At the ML-r²SCAN+rVV10 level, a-HfAlTaO$_{x}$ (Hf:Al:Ta = 60:25:15) (remark: a learned potential made the glass) shows a formation energy relative to the pure elements of -3.50 eV atom⁻¹. According to ML-r²SCAN+rVV10, amorphous Al53Ti34Fe13 oxide (remark: a learned potential made the glass) has a formation energy relative to the pure elements of -3.12 eV atom⁻¹.